Q: What does ML-r2SCAN+U+rVV10 give for PdCs₃Cl₇ (P4₁)?
A: The electron effective mass is 2.25 electron masses.

Task: estimate the ML-r2SCAN+rVV10 with HSE06 band edges result for Na(110) on ScPO4(100) (zircon structure).
Answer: electron barrier 1.06 eV

Q: What does ML-r²SCAN give for CoPd₃ (I4/mmm)?
A: The formation energy is 0.01 eV per atom.

Q: What does ML-HSE give for the (001) surface of SrMgCr(PO4)2 (P-1) (from the bulk band edges)?
A: The ionization energy is 4.21 eV.

Task: estimate the ML-HSE result for PdTbRbO₃ (C2/m).
Answer: electronic permittivity 4.22

Task: estimate the ML-r²SCAN result for LiMg5S6 (C2/m).
Answer: bulk modulus 71 GPa

Task: estimate the ML-r²SCAN result for FeC₃N₃S (001) (P-1).
Answer: adsorption energy of H by r2SCAN 0.03 eV

Task: estimate the ML-GW (G0W0 from r2SCAN) result for TlVO₄H₂ (P2₁).
Answer: estimated band gap 5.07 eV